Estimated by a model fitted to DFT

When As substituting for Si next to a Fe atom at an interstitial site in α-quartz SiO2 is calculated with surrogate HSE06 (remark: shallow levels aren't counted), the +1/0 level below the conduction band minimum is 4.04 eV. We ran ML-predicted DFT-HSE06 on diffusion of interstitial vanadium in wurtzite ZnO in P6₃mc (net charge +4) and found that its migration barrier is 1.45 eV. When substitutional Cu on the Ga sublattice next to Li in place of one Ga atom in wurtzite GaN is calculated with ML-HSE06, the binding energy (positive if they attract) (Fermi level at the conduction band's bottom) is -1.83 eV. We ran ML-predicted HSE06 on P substituting for Hf and one Na atom in place of a host Hf atom side by side in HfO2 in Pca21 and found that its complex binding energy, Na_Hf(-1) + P_Hf(+1) → Na_Hf–P_Hf(0) is 1.31 eV. We ran estimated HSE06 on Mn replacing a Mo atom paired with N at a S site in 2H-MoS2 (remark: shallow levels aren't counted) and found that its transition level above valence band (-1/-2) is 1.4 eV. When substitutional O on the C sublattice next to Se substituting for C in zinc-blende SiC is calculated with estimated HSE06 (remark: shallow levels aren't counted), the transition level below conduction band (+4/+2) is 1.53 eV. When As on In's site next to interstitial H in zinc-blende InP is calculated with ML-estimated HSE06, the binding energy (positive if they attract) (As_In(0) + H_i(+1) → As_In–H_i(+1)) is 1.25 eV. We ran ML-HSE06 on Na at a site normally held by Al directly beside the B_Al substitutional defect in wurtzite AlN (remark: shallow levels aren't counted) and found that its energy of the +1/0 transition above the valence band top is 0.63 eV.